compound & space group & functional & solar absorptance of an opaque sample [%] \\
\hline
BaIrPtGe2 & P4/nmm & ML-DFT-r2SCAN & 43.3 \\
HgBiSb & P2_1/m & ML-r²SCAN+rVV10 & 37.9 \\
Ti2CrPd9 & P4/mmm & ML-DFT-r2SCAN & 38.1 \\
MgGa2Ag2SnF2 & P-1 & ML-DFT-r2SCAN & 38.2 \\
YZr2Sc3Te3S3 & Cm & ML-DFT-r2SCAN & 52.6 \\
La9Y6Mg10Fe21Ru14 & R-3m & ML-DFT-r2SCAN & 40.0 \\
Ba2TiIr3Ge4 & P-4m2 & ML-DFT-r2SCAN & 43.0 \\
Sr3Rh4Zn4 & I-43m & ML-DFT-r2SCAN & 38.6 \\
ZnIrIn4 & Cmcm & ML-DFT-r2SCAN & 33.3 \\
Y2CoNi3Ga4 & Imm2 & ML-DFT-r2SCAN & 38.3 \\
ordered Mg0.5Zn3Cd1.5Ge8Au9 & P-6m2 & ML-DFT-r2SCAN & 29.0 \\
HfMoNb2 & Cmm2 & ML-DFT-r2SCAN & 33.3 \\
VPtGa & P6_3/mmc & ML-DFT-r2SCAN & 42.5 \\
ScNi15Hf4 & P4/mmm & ML-DFT-r2SCAN & 41.4 \\
Ga2Ag8Sn & C2/m & ML-DFT-r2SCAN & 21.5 \\
BaMg4Ge2In & P4/mmm & ML-DFT-r2SCAN & 49.7 \\